Formula, Space group, Theory, Result
VMn4Ni15, P4/mmm, ML-r²SCAN, best-axis ρλ 14 ×10⁻¹⁶ Ω m²
tetragonal As3 Cd2, "I4_1/amd, No. 141", ML-r2SCAN+rVV10, ρ_0 × λ 28 ×10⁻¹⁶ Ω m²
monoclinic Al2 Sn1 Sr2, "C2/c, No. 15", ML-r²SCAN, volume per atom 30 Å³/atom
tetragonal Ir1 Rh2 V3, "P4/mmm, No. 123", ML-r²SCAN, hyperbolic window width 0.00 eV
orthorhombic Hf2 Tl1, "Pnma, No. 62", ML-r²SCAN, volume-normalised absorption cross-section of a small spherical particle in water over 400–700 nm 13 μm²/μm³
orthorhombic Ni3 S8 Ta2, "Pbam, No. 55", ML-r²SCAN, average sound speed v_avg 2.6 km/s
CrAs2O7, Pa-3, ML-r²SCAN, site magnetic moment (max.) 1.7 μB
Hf3Mo2Cu, P-3m1, ML-r²SCAN, atomisation energy per atom 5.8 eV per atom
monoclinic Li1 S4 Si1 Sr2 Zn2, "P2_1/c, No. 14", ML-r²SCAN, hole polaron effective mass 1.8 m₀
Gd2Ti2O5Se2, R3, ML-r2SCAN shifted to the HSE06 gap, ideal PCE at 0.5 μm absorber thickness (direct transitions only) 16 %
K2SrThSe4, P2/m, ML-r2SCAN+rVV10, estimated electronic band gap E_g with SOC included 2.2 eV
TiO2 (112) [I4_1/amd] deposited on monoclinic HgCdO2 (100), -, ML-r2SCAN+rVV10 with HSE06 band edges, CBM of TiO2 relative to HgCdO2 0.7 eV